Rough figures, taken from calculations and perturbed at random.

Here the band offset VBM(SnS$_{2}$) − VBM(MgI$_{2}$) for a MgI$_{2}$/SnS$_{2}$ van der Waals heterostructure (remark: this method failed a lab check: barrier for holes) is given by approximate r²SCAN+rVV10 with HSE06 band edges as -0.9 eV.
This section concerns a C(0001) [P6$_{3}$/mmc]/SrTl(111) [Pm$\bar{3}$m] junction, whose work of separation per unit area in approximate r²SCAN+rVV10 is 0.22 J/m^2.
Modelling Zn in place of Ga or In at the interface of In0.5Ga0.5As on InP(001) (1.43×10¹⁴ per cm²) with approximate HSE06 hybrid DFT, one finds that the segregation energy from bulk InP is -0.29 eV.
For the trap level E$_{t}$ − E$_{v}$ (2-/4-) of the $\mathrm{V_{Hf}}$ defect in hafnon (HfSiO$_{4}$) (remark: v_Hf(-4) may not be converged), approximate PBE0 yields about 2.5 eV.
If you need the highest solute-jump saddle-point energy E$_{sp}$ for Zn migration by the vacancy mechanism in CoSi2 (Fm-3m, fluorite-type, on Co's site, paired with a vacancy of Co), approximate r2SCAN meta-GGA gives about 2.3 eV.
We consider a nearest-neighbor $\mathrm{C_{O}}$–$\mathrm{V_{O}}$ pair in baddeleyite-type HfO$_{2}$, for which the approximate HSE06 hybrid DFT trap depth E$_{c}$ − E$_{t}$ (4+/0) is 3.57 eV.
